RbMo2N26 in P-1; ML-r²SCAN; conduction-band effective mass: 14.9 mₑ
TiS2 contact to single-layer SnSe; ML-r2SCAN+rVV10 with HSE06 band edges (remark: this method failed a lab check); Schottky barrier height for electrons: 1.56 eV
Cs2K3CuSb2 in R-3m; ML-r2SCAN+rVV10; conduction-band effective mass: 0.269 mₑ
TiAsTe in Immm, (010) surface; ML-r²SCAN; surface energy γ: 0.54 J m⁻²
(112) LaSbIn4 surface in Cmcm; ML-r²SCAN; electron work function: 3.89 eV
Ta(110) on Ga2O3(11−20) (corundum structure); ML-r2SCAN+rVV10 (remark: this method failed a lab check); ideal work of separation (W_sep): 3.37 J m⁻²
gadolinium pyrogermanate (Gd2Ge2O7) in P1, 300 K; ML-r²SCAN; lattice thermal conductivity κ_pure of isotopically pure material: 2.02 W m⁻¹ K⁻¹
MnGdF5 in C2/c, 300 K; ML-r2SCAN+U; lattice thermal conductivity κ_pure of isotopically pure material: 1.70 W m⁻¹ K⁻¹
Y3GeN in Cmcm; ML-r²SCAN; modulus of elasticity in shear: 59 GPa
AlAs0.375P0.375Sb0.25/AlGaAs (18.75% Al) heterostructure, pseudomorphic on GaAs(001); ML-HSE06+SOC (remark: this method failed a lab check); electron barrier from AlAs0.375P0.375Sb0.25 into Al0.1875Ga0.8125As: 0.16 eV
NaBr(100)/Si(110), fit 3; ML-r2SCAN+rVV10 (remark: this method failed a lab check); separation work: 0.24 J m⁻²
Sr5Mo2N7 in P-1, S incorporated on the N sublattice; ML-HSE (remark: further charges may be stable); acceptor ionization energy (1−/0): 1.84 eV
Ca3MoO6 in R-3; ML-r2SCANh; optical dielectric constant: 3.78
TlPSeS2 in Immm; ML-r2SCAN+rVV10 (remark: without LO-TO splitting); highest-frequency Γ mode without LO–TO splitting: 616 cm^-1
(101) VSiSb surface in P4/nmm; ML-r²SCAN; surface energy γ: 1.49 J m⁻²
orthorhombic bismuth metasilicate in Cmc2_1, neutral O vacancy, O-rich limit; ML-r²SCAN; formation enthalpy: 3.90 eV
Cu2MoSe4 in I-42m; ML-HSE; optical dielectric constant: 7.50
CaScBO4 in P2_1/m; ML-r²SCAN; optical dielectric constant: 3.65
Na6PbBr8 in Fm-3m; ML-r2SCAN+rVV10; modulus of elasticity in shear: 12.2 GPa
B3As2PS12 in R32; ML-r2SCAN+rVV10; conduction-band effective mass: 1.59 mₑ
AlN(0001) with a MgRh overlayer; ML-r²SCAN; interface energy: 2.01 J m⁻²
amorphous Ge19Sb34Se32Te15; ML-r2SCAN with HSE06's shift (remark: a learned potential made the glass; this method failed a lab check); estimated Tauc band gap: 0.65 eV
La3Er3Be8Te2S15 in Pnma; ML-r2SCAN+rVV10 (remark: without LO-TO splitting); highest-frequency Γ mode without LO–TO splitting: 648 cm^-1
amorphous SiO2/HfO2 with a mixed-oxide dipole layer (50% Al, 50% Tm); ML-r²SCAN (remark: a learned potential made the glass; this method failed a lab check; the HfO2 is largely crystalline); Vth change: -0.090 V
(211) Ba5Sn2As surface in I4/mcm; ML-r²SCAN; electron work function: 2.37 eV
Tl(0001)/KCl(001); ML-r2SCAN+rVV10 (remark: this method failed a lab check); ideal work of separation (W_sep): 0.24 J m⁻²
VFe4Ga in Cmmm; ML-r²SCAN; ρ(300 K): 26.9 uOhm cm
FrCsAg2Br4 in I4mm; ML-r2SCAN+rVV10 (remark: without LO-TO splitting); highest-frequency Γ mode without LO–TO splitting: 159 cm^-1
Ni3Cr on top of a-SiO2; ML-r²SCAN (remark: a learned potential made the glass; this method failed a lab check); effective gate work function φm,eff: 4.34 eV
Ge0.45Se0.34Sb0.21 glass; ML-r2SCAN+D3 (remark: a learned potential made the glass); estimated bandgap without tail states: 1.15 eV
Al4SiO8 in C2/m, Cr incorporated on the Al sublattice; ML-r2SCAN with HSE06 band edges (remark: further charges may be stable); E(0/1+) - E_VBM: 1.51 eV
amorphous Hf79Ge21 oxide; ML-r²SCAN (remark: a learned potential made the glass); DC dielectric constant: 16.3